Estimated by a model fitted to DFT

estimated HSE06 predicts that a single Lu atom replacing Hf in the first coordination shell of a single O vacancy in polar orthorhombic HfO2 (remark: shallow levels aren't counted) has a ε(+1/0) above the valence band maximum of 3.94 eV.